Approximate values: calculated results with some random noise added.

The approximate DFT-HSE06 E_bind (positive = bound) for neutral defects for Be on B's site next to a vacancy of N in BN (F-43m) (remark: v_N can rearrange into a lower defect) is about 5.97 eV.
What does approximate DFT-HSE06 give for the E_bind (positive = bound) for neutral defects of the Mg_Si-H_i complex in 4H-silicon carbide? about 3.0 eV.
In the approximate DFT-HSE06 description of the v_Zn-H_i complex in zinc blende ZnTe, the E_bind (positive = bound) for neutral defects is 2.31 eV.
In approximate DFT-HSE06, the E_bind (positive = bound) for neutral defects associated with the F_O-Ga_Hf complex in ordered Hf0.5Zr0.5O2 (Pc, no. 7, ordered mixed crystal) is 5.29 eV.
